{"compound": "In₃AsSe₆", "space_group": "P-1", "system": "Se self-interstitial, under the most favorable growth conditions for the defect", "method": "ML-r²SCAN+rVV10 with HSE06 band edges", "remark": "further charges may be stable", "formation energy for EF in the middle of the band gap [eV]": 0.8}
{"compound": "BiIn2Se4", "space_group": "P4/nnc", "system": "Au on Se's site, in the growth that favours it most", "method": "ML-r²SCAN+rVV10 with HSE06 band edges", "remark": "further charges may be stable", "formation energy for EF in the middle of the band gap [eV]": 1.3}
{"compound": "La₂(CO₃)₃", "space_group": "I2₁3", "system": "O self-interstitial, under the most favorable growth conditions for the defect", "method": "ML-r²SCAN with HSE06 band edges", "remark": "further charges may be stable", "formation energy for EF in the middle of the band gap [eV]": 2.0}
{"compound": "Cu2CdSiS4", "space_group": "Pc", "system": "B on S's site", "method": "an ML model of the study of a defect (r²SCAN, against HSE06's band edges)", "remark": "further charges may be stable", "defect formation energy at mid-gap under the most favorable growth conditions [eV]": 2.8}
{"compound": "Ba₂B₄Se₁₃", "space_group": "P2₁/c", "system": "As-for-Se substitution, under the most favorable growth conditions for the defect", "method": "ML-r²SCAN with HSE06 band edges", "remark": "further charges may be stable", "formation energy for EF in the middle of the band gap [eV]": 1.0}
{"compound": "LiCuHgZrO₄", "space_group": "P2/m", "system": "Ni-for-Cu substitution", "method": "an ML model of the study of a defect (r²SCAN, against HSE06's band edges)", "remark": "further charges may be stable", "defect formation energy at mid-gap under the most favorable growth conditions [eV]": 1.4}
{"compound": "SrP2", "space_group": "P21/c", "system": "Sr vacancy, in the growth that favours it most", "method": "ML-r²SCAN+rVV10 with HSE06 band edges", "remark": "further charges may be stable", "formation energy for EF in the middle of the band gap [eV]": 1.4}
{"compound": "Li₆Ho(BO₃)₃", "space_group": "P2₁/c", "system": "Mg-for-Ho substitution, under the most favorable growth conditions for the defect", "method": "ML-r²SCAN with HSE06 band edges", "remark": "further charges may be stable", "formation energy for EF in the middle of the band gap [eV]": 0.1}
{"compound": "Zn₈TeS₇", "space_group": "F-43m", "system": "Te vacancy, under the most favorable growth conditions for the defect", "method": "ML-r²SCAN with HSE06 band edges", "remark": "further charges may be stable", "formation energy for EF in the middle of the band gap [eV]": 1.5}
{"compound": "AgCuB₂Se₄", "space_group": "I-4", "system": "Pd-for-Cu substitution, under the most favorable growth conditions for the defect", "method": "ML-r²SCAN with HSE06 band edges", "remark": "further charges may be stable", "formation energy for EF in the middle of the band gap [eV]": 1.1}
{"compound": "Ta2O5", "space_group": "Pnma", "system": "W on Ta's site", "method": "an ML model of the study of a defect (r²SCAN+rVV10, against HSE06's band edges)", "remark": "further charges may be stable", "defect formation energy at mid-gap under the most favorable growth conditions [eV]": -0.3}
{"compound": "Sc3RhO6", "space_group": "R-3", "system": "interstitial Pd", "method": "an ML model of the study of a defect (r²SCAN, against HSE06's band edges)", "remark": "further charges may be stable", "defect formation energy at mid-gap under the most favorable growth conditions [eV]": 4.8}
{"compound": "AcAuSbH", "space_group": "P3m1", "system": "H vacancy, under the most favorable growth conditions for the defect", "method": "ML-r²SCAN with HSE06 band edges", "remark": "further charges may be stable", "formation energy for EF in the middle of the band gap [eV]": 0.7}
{"compound": "CdMoTeO₆", "space_group": "P-42₁m", "system": "Cl-for-O substitution, under the most favorable growth conditions for the defect", "method": "ML-r²SCAN+rVV10 with HSE06 band edges", "remark": "further charges may be stable", "formation energy for EF in the middle of the band gap [eV]": 0.9}
{"compound": "Ca3AlAs3", "space_group": "P63/m", "system": "As on Al's site, in the growth that favours it most", "method": "ML-r²SCAN+rVV10 with HSE06 band edges", "remark": "further charges may be stable", "formation energy for EF in the middle of the band gap [eV]": 1.4}